At the ML-DFT (r2SCAN) level, Sc2ZnO4 spinel (at 300 K) shows an isochoric heat capacity per unit volume of 2.73 MJ/(m³ K).
According to ML-DFT (r2SCAN), Ta2AuB2 (P4/mnc) has a ρλ product along the best axis of 12.1 ×10⁻¹⁶ Ω m².
At the ML-DFT (r2SCAN) level, Ba3Ga4Au4 (Immm) shows a lowest plasmon excitation energy of 10.1 eV.
According to ML-DFT (r2SCAN), Cu2PdTi (No. 123) has an interband contribution to ε_2 at 0.5 eV of 41.6.
According to ML-r2SCAN+rVV10, Ce2Sb (No. 139) has a lowest free-carrier plasma energy of 1.56 eV.
According to ML-r2SCAN+U, NiCr2Se4 (Ima2) has a P-wave velocity V_P of 4.44 km s⁻¹.
According to ML-DFT (r2SCAN), Pd2HfMg (No. 225) has a real part of the dielectric function at 633 nm of -4.1.
At the ML-DFT (r2SCAN) level, PdZn8Ti2Hf6Y (No. 87) shows an interband contribution to ε_2 at 0.5 eV of 57.